formula	functional	result
orthorhombic hafnium monosilicide (210)/hexagonal lanthanum(0001)	ML-r2SCAN+rVV10	work function of HfSi minus that of La 0.8 eV
P4/mmm CoPt(101) on Pm-3m MgPd(110)	ML-r2SCAN+rVV10	work function of CoPt minus that of MgPd 0.9 eV
monoclinic molybdenum dioxide (10-1)/cubic MgAu(111), coincidence cell 3	ML-r2SCAN+rVV10	work function of MoO2 minus that of MgAu 1.3 eV
face-centered cubic aluminum(111)/MgCu2-type NdPt2(110)	ML-r2SCAN+rVV10	work function of Al minus that of NdPt2 0.3 eV
tetragonal indium bismuthide (001)/body-centered cubic tungsten(110)	ML-r2SCAN+rVV10	work function of InBi minus that of W -0.5 eV
hexagonal yttrium disilicide (10-10)/cubic lanthanum monotelluride (100)	ML-r2SCAN+rVV10	work function of YSi2 minus that of LaTe 1.8 eV
Pm-3m ScPd3(100) on Fm-3m Pt(111)	ML-r2SCAN+rVV10	work function of ScPd3 minus that of Pt -1.3 eV
hexagonal tungsten mononitride (0001)/hexagonal Ti2AlC(0001), coincidence cell 2	ML-r2SCAN+rVV10	work function of WN minus that of Ti2AlC 0.8 eV
face-centered cubic gold(100)/B2 NdZn(110)	ML-r2SCAN+rVV10	work function of Au minus that of NdZn 1.8 eV
Pm-3m NiAl(110) on Cmcm ZrSi2(010)	ML-r2SCAN+rVV10	work function of NiAl minus that of ZrSi2 0.4 eV
hexagonal niobium disilicide (0001)/CuAu-I-type platinum manganese (001), coincidence cell 2	ML-r2SCAN+rVV10	work function of NbSi2 minus that of MnPt -0.6 eV
cubic NiMnSb(111)/tetragonal BaNb4O6(001)	ML-r2SCAN+rVV10	work function of NiMnSb minus that of BaNb4O6 0.7 eV